Machine-learning estimates for known or invented materials (not simulated directly)

1. Zr4InBi2SbAs3 (P4/mmm): ML-r2SCAN meta-GGA unscreened plasma frequency 4.02 eV
2. intermetallic Pt3RhGa5 (P-62m, no. 189): ML-r2SCAN meta-GGA unscreened plasma frequency 5.64 eV
3. intermetallic Pd7Pt5 (Pmmm, no. 47): ML-r2SCAN meta-GGA unscreened plasma frequency 6.16 eV
4. intermetallic Ti8Al8CoMo7 (P-4m2, no. 115): ML-r²SCAN, from the Fermi surface mean plasma energy ħω_p 2.27 eV
5. V2CoIn (P4/mmm): ML-r2SCAN meta-GGA unscreened plasma frequency 2.89 eV
6. lithium zirconium silicide Li5Zr2Si5 (Cmmm, no. 65): ML-r²SCAN+rVV10, from the Fermi surface mean plasma energy ħω_p 3.06 eV
7. calcium holmium magnesium germanide Ca6Ho3Mg3Ge2 (P-4, no. 81): ML-r2SCAN meta-GGA unscreened plasma frequency 1.61 eV
8. Ti3VMn4 (P4/mmm): ML-r2SCAN meta-GGA unscreened plasma frequency 4.48 eV
9. intermetallic TiZn3 (P63/mmc, no. 194): ML-r2SCAN meta-GGA unscreened plasma frequency 3.68 eV
10. titanium hafnium silicide TiHfSi2 (R-3m, no. 166): ML-r2SCAN meta-GGA unscreened plasma frequency 3.32 eV
11. intermetallic Mg2Ga3Pd4Au3 (P21/m, no. 11): ML-r2SCAN meta-GGA unscreened plasma frequency 5.64 eV
12. intermetallic V4CrPt5 (P4/mmm, no. 123): ML-r2SCAN meta-GGA unscreened plasma frequency 3.83 eV
13. magnesium nickel germanide MgNiGe (P4/nmm, no. 129): ML-r2SCAN meta-GGA unscreened plasma frequency ωp from the r²SCAN functional 5.66 eV
14. intermetallic Mg2Al2Sn (Immm, no. 71): ML-r2SCAN meta-GGA unscreened plasma frequency 7.50 eV
15. Mg2Ag5 (Ibam): ML-r2SCAN meta-GGA unscreened plasma frequency 7.27 eV
16. Ca2Y2ScMnRh4 (I-4): ML-r2SCAN meta-GGA unscreened plasma frequency 2.77 eV
17. intermetallic Mg9Ag3RuPt2 (P4/mmm, no. 123): ML-r2SCAN meta-GGA unscreened plasma frequency 5.34 eV
18. intermetallic Ir3ZnGa2 (P4/mmm, no. 123): ML-r2SCAN meta-GGA unscreened plasma frequency 5.75 eV
19. Ge4PtCu3 (Pmm2): ML-r2SCAN meta-GGA unscreened plasma frequency 5.69 eV
20. intermetallic Zr8Ru3Zn (P422, no. 89): ML-r2SCAN meta-GGA unscreened plasma frequency 2.16 eV
21. intermetallic AgHfCu2 (P4/mmm, no. 123): ML-r2SCAN meta-GGA unscreened plasma frequency 5.17 eV
22. intermetallic Ba2Mg (I4cm, no. 108): ML-r2SCAN meta-GGA unscreened plasma frequency 2.28 eV
23. intermetallic Zr2CdZn2 (P4/mbm, no. 127): ML-r2SCAN meta-GGA unscreened plasma frequency 2.33 eV
24. AuGe2Sc5 (I4/mcm, no. 140): ML-r2SCAN meta-GGA unscreened plasma frequency 1.75 eV
25. Ba2GePd6Sc (Fm-3m, no. 225): ML-r²SCAN, from the Fermi surface mean plasma energy ħω_p 3.18 eV
26. La4RhPt (C2/m): ML-r2SCAN meta-GGA unscreened plasma frequency 3.08 eV
27. C3Ge3Sc2V4 (I-4, no. 82): ML-r2SCAN meta-GGA unscreened plasma frequency 2.05 eV
28. EuMo6S8 (P-1): ML-r2SCAN meta-GGA unscreened plasma frequency 1.10 eV
29. NbN2Pt (Pmmn): ML-r2SCAN meta-GGA unscreened plasma frequency 4.06 eV
30. Nb5OSi3 (P63/mcm, no. 193): ML-r2SCAN meta-GGA unscreened plasma frequency ωp from the r²SCAN functional 3.24 eV
31. Mg2Hf2Ir3 (R-3m): ML-r2SCAN meta-GGA unscreened plasma frequency 4.14 eV
32. CaZrSi2Ni3P2 (R3m): ML-r2SCAN meta-GGA unscreened plasma frequency 3.70 eV